# Values estimated by a neural network (not first-principles results)

Within ML-r²SCAN+rVV10, CrAu2LuS4 in C2/c, #15 is found to have an electron band mass of 0.91 m_e.
Within ML-r2SCAN meta-GGA, the CuHf6N2(10-10) surface in P-62m, #189 is found to have a WF of 3.74 eV.